Machine-learning estimates for real and hypothetical materials (not simulated directly)

With ML-HSE06, we obtain for tetragonal Os2Ti5O2 (space group P4/mmm) a predicted VBM–CBM gap of 0.0 eV.

Calculations on manganese dissolved at low concentration in hexagonal hafnium (space group P6_3/mmc) with ML-r2SCAN yield a solution enthalpy referenced to the pure solute element of 0.4 eV.

With ML-r2SCAN, we obtain for orthorhombic In5TaHf6 (space group Cmmm) a G-modulus of 47 GPa.

With ML-r2SCAN+rVV10 with HSE06 band edges, we obtain for KCl (001) (rock salt type) covered by Tl (0001) an n-type Schottky barrier height of 2.5 eV.

Calculations on the (100) surface of Mn3Pb2Sb (space group Cmc21) with ML-RPBE yield an Ead of H using RPBE of -0.1 eV.

Calculations on orthorhombic MnCoO4 (space group Pmc2_1) with ML-r2SCAN+U+rVV10 (remark: without LO-TO splitting) yield a maximum zone-center phonon frequency (no LO-TO splitting) of 662 cm^-1.

With an ML model of a learned potential, we obtain for amorphous Mg79Si21 oxide a ρ of 2.9 g/cm3.

With ML-r2SCAN, we obtain for the (11-20) face of hexagonal Al2GaC (space group P6_3/mmc) a work function Φ of 4.0 eV.

With ML-r2SCAN, we obtain for tetragonal RhNb5 (space group P4/mmm) a bare plasma frequency ωpl of 5.5 eV.

Calculations on the (10-10) face of trigonal Zr3Cd3B8Ir3W6 (space group P-3m1) with ML-LDA yield a work function Φ of 4.6 eV.

Calculations on LaCr4Ni (space group P-6m2) with ML-r2SCAN yield a predicted VBM–CBM gap of 0.0 eV.

With ML-r2SCAN, we obtain for monoclinic Au2BiCu8Mn (space group Cc) a ΔHf of 0.0 eV atom⁻¹.